# Estimates from a network trained on simulations (not first-principles results)

1. Ba2PbSi3O9 (space group Cmcm): ML-HSE06 high-frequency relative permittivity 2.94
2. PdCs2F4 (space group #28): ML-HSE06 high-frequency relative permittivity 2.28
3. CePu2Hf3O12 (space group P63cm): ML-r²SCAN high-frequency dielectric constant ε∞ (r2SCAN) 5.54
4. Na2Cd(H2P2O7)2·2H2O (space group #2): ML-HSE06 high-frequency relative permittivity 2.32